formula, symmetry, functional, bulk modulus [GPa]
Ti3Cd2Ni4B5, P-1, ML-r²SCAN, 176
Ca2MoN3, C2/c, ML-r²SCAN, 97
Lu3MgN, Pm-3m, ML-r²SCAN, 83
In2SnTe4, I-4, ML-r2SCAN+rVV10, 22.6